monoclinic LaCu2O4 in C2/m, no. 12; ML-r²SCAN and HSE06; static dielectric constant: 13
tetragonal Na5Y4Si4O16Br in I-4, no. 82; ML-r2SCAN meta-GGA; static dielectric constant: 12
triclinic Sr4Ca3Ge2Cl18 in P-1, no. 2; ML-r²SCAN and r²SCAN+rVV10; static dielectric constant: 11
Mg4HgO5 in I-42m; ML-r2SCAN meta-GGA; static dielectric constant: 9